Estimates, from a fitted model

Keep in mind that the ML-estimated shear modulus μ of AlCr1.85Mo0.15C is 90 GPa.